Q: What does ML-RPBE give for the (001) surface of scandium hafnium nitride ScHf$_{4}$N$_{5}$ (I4/m)?
A: The OH adsorption energy (RPBE) is -1.69 eV.

Q: What does ML-HSE06 + SOC give for the junction between In$_{0.625}$Al$_{0.1875}$Ga$_{0.1875}$As and In$_{0.3125}$Ga$_{0.6875}$As$_{0.5}$Sb$_{0.5}$, coherently strained to (001)-oriented InAs (remark: this method failed a lab check)?
A: The conduction band offset of the second layer with respect to the first layer is 0.14 eV.